# Output of a DFT surrogate for materials that may not exist

When a-Al2O3 with a Sc3Ti overlayer is calculated with ML-r²SCAN (remark: a learned potential made the glass), the unrelaxed Wad is 4.5 J/m².
We ran ML-r²SCAN on a-HfO2 with a crystalline W3ZrN4 overlayer (remark: a learned potential made the glass) and found that its unrelaxed Wad is 1.5 J/m².
We ran ML-r²SCAN on a-HfO2 with a crystalline AgSc overlayer (remark: a learned potential made the glass) and found that its unrelaxed Wad is 3.7 J/m².
We ran ML-r²SCAN on a-SiO2 with a crystalline Ir3Ni overlayer (remark: a learned potential made the glass) and found that its unrelaxed Wad is 0.5 J/m².
We ran ML-r²SCAN on a-SiO2 with a La3Be overlayer (remark: a learned potential made the glass) and found that its unrelaxed Wad is 2.9 J/m².
We ran ML-r²SCAN on a-HfSiO4 with a TiTl overlayer (remark: a learned potential made the glass) and found that its unrelaxed Wad is 0.6 J/m².
We ran ML-r²SCAN on a-HfO2 with a Ca3Au overlayer, interfacial oxygen 4.5 nm⁻² (remark: a learned potential made the glass) and found that its unrelaxed Wad is 3.0 J/m².
We ran ML-r²SCAN on a-ZrO2 with a Ta3Ir overlayer, interfacial oxygen 2 nm⁻² (remark: a learned potential made the glass) and found that its unrelaxed Wad is 3.9 J/m².